Predictions of a model fitted to DFT for materials that may not exist:

Sb on Sn's site in In2SnO5 (space group Cmcm) was studied in ML-DD-RSH-CAM (remark: further charges may be stable), where its donor level (+1/0) above E_v equals 4.27 eV.
the junction between AlAs₀.₇₅P₀.₂₅ and AlAs on a (001) InAs₀.₆₈₇₅P₀.₃₁₂₅ substrate was studied in ML-HSE06+SOC (remark: this method failed a lab check), where its ΔE_c (second layer relative to the first layer) equals 0.13 eV.
the junction between KTa₀.₅Nb₀.₅O₃ and YSc₀.₂₅In₀.₇₅O₃ on a (001) BaTiO₃ substrate was studied in an ML model of a dielectric-dependent hybrid+SOC (remark: this method failed a lab check), where its ΔE_v (first layer relative to the second layer) equals 0.03 eV.
I4/mcm Mo5Si3(110) on F-43m CdTe(110) was studied in ML-r2SCAN+rVV10 with HSE06 band edges (remark: this method failed a lab check), where its n-type SBH equals 0.00 eV.